These calculated values have been blurred a little, so none is exact

1. 4H-SiC (P63mc), vacancy of Si next to interstitial O: approximate hybrid DFT (HSE06) (remark: v_Si–O_i(-2) can rearrange into a lower defect; v_Si–O_i can rearrange into a lower defect; v_Si can rearrange into a lower defect) binding energy Eb ((Vac_Si–Oᵢ)²⁻ formed from Vac_Si²⁻ + Oᵢ⁰, > 0 is attractive) 2.44 eV
2. monoclinic HfO₂ (P2₁/c), C–Ba complex (C_O–Ba_Hf): approximate hybrid DFT (HSE06) (remark: the host may rearrange around Ba_Hf–C_O(+4); Ba_Hf–C_O(+4) may not be converged; the host may rearrange around C_O(+6); C_O(+6) may not be converged) binding energy Eb ((Ba_Hf–C_O)⁴⁺ formed from Ba_Hf²⁻ + C_O⁶⁺, > 0 is attractive) 3.87 eV
3. β-Ga₂O₃ (C2/m), H–Ca complex (Hᵢ–Ca_Ga): approximate hybrid DFT (HSE06) binding energy Eb ((Ca_Ga–Hᵢ)⁺ formed from Ca_Ga⁰ + Hᵢ⁺, > 0 is attractive) 0.45 eV
4. low quartz (SiO₂), Zr–S complex (Zr_Si–S_O): approximate hybrid DFT (HSE06) binding energy Eb (neutral defects, > 0 is attractive) 0.04 eV